Estimates from a network trained on simulations for materials that may not exist (not first-principles results)

We ran ML-r²SCAN on orthorhombic PrHf₂F₁₁(010) surface in Ibam (from the bulk band edges) (remark: 4f levels left out) and found that its ionization potential is 10.7 eV.
When monolayer MoSi2N4 on Cu(111) is calculated with ML-r2SCAN+rVV10, the unrelaxed work of separation is 0.4 J/m².
When monoclinic InZnTiTe₃(101̄) surface in C2/m is calculated with ML-r2SCAN+rVV10, the surface energy is 0.3 J/m².
We ran ML-r2SCAN+rVV10 on rhombohedral NaMg₂AlS₄(101̄1) surface in R32 and found that its ionization potential is 5.5 eV.
When tetragonal Cs₃Rb₂Si₅Te₁₀(111) surface in P4/mmm (from the bulk band edges) is calculated with ML-HSE06, the ionization potential is 4.8 eV.
We ran ML-r²SCAN on a neutral Zn vacancy in Cs2ZnH4 in Pnma (Zn-rich) and found that its defect formation energy is 1.9 eV.
When Ca3TaCrCuGe3O14 in Pc (at 300 K) is calculated with ML-r2SCAN+U, the isotopically pure lattice thermal conductivity is 2.3 W/(m K).
We ran ML-r²SCAN on W-B-Hf-Cu glass (17 at.% B, 15 at.% Hf and 12 at.% Cu, balance W) (remark: a learned potential made the glass; the modulus is about 15% above a fully relaxed glass's) and found that its Young's modulus is 198 GPa.
When Pd(111) on N-ended Ta2N(11−21) (ε-Fe2N structure) is calculated with ML-r2SCAN+rVV10 (remark: this method failed a lab check), the work of separation is 3.0 J/m².
When tetragonal K₃Tl₂Ge₁₀Pt₁₀(101) surface in I4/mmm is calculated with ML-r²SCAN, the work function is 3.7 eV.
When a tellurium antisite on the rubidium site in tetragonal RbLiHgTe₂ in I4̄m2 is calculated with ML-r2SCAN+rVV10 with HSE06 band edges (remark: further charges may be stable), the transition level above valence band (0/-1) is 0.8 eV.
We ran an ML model of the study of adsorption in HSE06 (starting from r2SCAN's structures) on orthorhombic ruthenium monoboride(010) surface in Cmcm and found that its adsorption energy of H by HSE06 is -0.4 eV.